ML estimates

We ran ML-DFT-r2SCAN on monoclinic lead bismuth oxide (PbBiO<sub>3</sub>) (space group P2<sub>1</sub>/c, No. 14) (calculated at 300 K) and found that its lattice component of thermal conductivity (κ<sub>l</sub>) is 1.4 W m⁻¹ K⁻¹.
When orthorhombic rubidium zinc aluminum arsenide (RbZnAlAs<sub>2</sub>) (space group Cmme, No. 67) (calculated at 300 K) is calculated with ML-DFT-r2SCAN, the lattice component of thermal conductivity (κ<sub>l</sub>) is 1.9 W m⁻¹ K⁻¹.